Learned estimates of DFT results for possibly hypothetical materials (not simulated directly)

We ran ML-r2SCAN on the interface between TiCr2 and O-terminated diamond (001) and found that its interface energy is -4.85 J/m². When the interface between CaGe2 and diamond (001) is calculated with ML-r2SCAN, the interface energy is 3.82 J/m².